Machine-learning estimates, not calculations

When a pair made of an interstitial C atom and a Ca dopant on an Al site in theta-aluminium oxide is calculated with surrogate HSE06 (remark: shallow levels aren't counted), the donor level (0/+1) below E_c is 4.28 eV.

We ran ML-estimated HSE06 on Ga migration by the vacancy mechanism in Si2N2O (Cmc21) (orthorhombic, on N's site, paired with a vacancy of N, charge +1) and found that its migration barrier is 4.05 eV.

When a pair made of a Ti dopant on a Hf site and a Na dopant on a Hf site in ferroelectric orthorhombic hafnium dioxide is calculated with estimated HSE06, the pairing energy (positive if bound) for (Na(Hf)-Ti(Hf)) (q = +1) formed from Na(Hf) (q = +1) + Ti(Hf) (q = 0) is 0.53 eV.

When Ta migration by the vacancy mechanism in CdTe (F-43m) (zinc-blende, on Cd's site, paired with a vacancy of Cd, charge -2) is calculated with ML-HSE06, the migration barrier is 1.46 eV.

When a pair made of an In dopant on a Ga site and a F dopant on a P site in gallium(III) phosphide is calculated with estimated HSE06, the pairing energy (positive if bound) for p-type limit, E_F = E_v is 0.34 eV.

When a pair made of an In dopant on a Zn site and a Cu dopant on a Zn site in zinc(II) selenide is calculated with surrogate HSE06 (remark: shallow levels aren't counted), the donor level (0/+1) above E_v is 0.24 eV.

When a pair made of a Ba dopant on a W site and an Al dopant on a W site in 2H-tungsten(IV) selenide (#194) is calculated with estimated HSE06 (remark: shallow levels aren't counted), the double acceptor level (−2/−1) above E_v is 0.79 eV.

We ran ML-HSE06 on Cl on Si's site next to N on Si's site in 4H-SiC (P63mc) (remark: shallow levels aren't counted) and found that its transition level (+3/+4) above E_v is 0.04 eV.

We ran surrogate HSE06 on Sn on Si's site next to Te on O's site in α-quartz SiO2 (P3221) and found that its pairing energy (positive if bound) for (Sn(Si)-Te(O)) (q = +3) formed from Sn(Si) (q = 0) + Te(O) (q = +2) + h⁺ is 1.96 eV.

When a pair made of an interstitial Be atom and a Ti dopant on a Zr site in monoclinic zirconium oxide (#14) is calculated with ML-predicted HSE06 (remark: shallow levels aren't counted), the triple donor level (+2/+3) above E_v is 0.13 eV.

We ran surrogate HSE06 on a pair made of a W dopant on a Zr site and a La dopant on a Si site in zircon (ZrSiO4) (remark: shallow levels aren't counted) and found that its double acceptor level (−2/−1) above E_v is 5.81 eV.

When a pair made of a N dopant on an O site and a Be dopant on a Zn site in indium gallium zinc oxide (#10) (alloy in an ordered configuration) is calculated with surrogate HSE06 (remark: shallow levels aren't counted), the acceptor level (−1/0) above E_v is 2.17 eV.

We ran ML-HSE06 on a pair made of a Sr dopant on a Sc site and an O-on-Sc antisite in cubic scandium(III) oxide (#206) (remark: shallow levels aren't counted) and found that its double donor level (+1/+2) below E_c is 5.11 eV.

We ran ML-estimated HSE06 on a pair made of a Na dopant on a Zn site and a Cd dopant on a Zn site in zinc(II) oxide (remark: shallow levels aren't counted) and found that its acceptor level (−1/0) above E_v is 0.88 eV.

When a pair made of a Li dopant on a Sn site and a C dopant on a Sn site in rutile stannic oxide (#136) is calculated with ML-HSE06, the pairing energy (positive if bound) for neutral pair from neutral constituents is 1.72 eV.

We ran ML-estimated HSE06 on a pair made of an As vacancy and a Ti dopant on a Ga site in gallium(III) arsenide and found that its pairing energy (positive if bound) for E_F = E_v + E_g/2 is 0.71 eV.